Estimates, from a fitted model

For each compound: ML-estimated band gap E_g [eV]; ML-estimated Debye temperature [K]; ML-estimated dielectric constant; ML-estimated thermal conductivity [W/(m K)]
As1 B2 N1 = 1.85, 790, 9.6, 78
Cs2PdBr4 (cesium tetrabromopalladate(II)) = 1.95, 110, 4.69, 0.79
Ge0.02TePb0.98 = 0.30, 170, 398, 1.94
Tb2Se3 (terbium(III) selenide) = 1.77, 240, 19.8, 1.36
V2Ba1.4Pb0.6Se2O11 = 2.57, 280, 16.3, 1.27
Ge2 O5 Tl2 = 3.54, 220, 14.0, 1.87
Hg1 Sc2 Te4 = 0.45, 160, 19.7, 0.95
Ca3.5Ce0.5Bi3 = 0.38, 190, 21.3, 1.05
Mg0.92Mn0.08SiO3 = 5.84, 760, 7.1, 6.7
Be2 Cu1 Ge1 Se4 = 1.78, 340, 9.8, 5.4
CsK0.08Na1.92Sb = 0.81, 160, 17.0, 0.68
InP0.39Sb0.61 = 0.38, 230, 15.7, 5.4
Li5Al0.2In0.8Se4 = 3.01, 270, 8.8, 2.22
Zn2Ge0.3Si0.7H2O5 = 5.09, 400, 6.8, 3.24
Na2 Pb2 Se6 Zn1 = 1.47, 150, 17.6, 0.58
As2 Mn1 Rb4 Se8 = 1.56, 150, 8.5, 0.73
CdTe0.3Se0.7 = 1.48, 170, 10.0, 3.06
BiOCl0.11Br0.89 = 2.75, 170, 46.0, 0.89
Mn1 Na2 S8 Sn3 = 1.67, 240, 12.9, 1.09
O6 Sn1 V2 = 1.09, 590, 37.2, 5.7
Cs3Tb6Nd2Cu3S16 = 1.76, 250, 14.1, 0.96
Ge0.9SeSn0.1 [Pnma] = 1.09, 210, 25.2, 1.05
Mg1 O6 Sr2 Te1 = 4.29, 510, 13.9, 3.50
OsCl4 (osmium tetrachloride) = 1.52, 150, 4.84, 2.61